At the ML-DFT-r2SCAN level, the Ba-Mg-Fe compound Ba₂Mg₁₆Fe (R3m, no. 160) shows a plasma frequency of 2.45 eV.